Cs2HgF8 (P1) by ML-r2SCAN => predicted energy gap 0.90 eV
tetragonal ordered BeSe<sub>0.75</sub>S<sub>0.25</sub> (P-4m2) by ML-r2SCAN+rVV10 => predicted energy gap 3.00 eV